Estimated by a model fitted to DFT

Within estimated r²SCAN+rVV10, the Rh (001)–CeO2 (111) (fluorite structure) interface (remark: this method failed a lab check: a work of adhesion's change between two substrates) is found to have a work of separation of 1.91 J/m^2.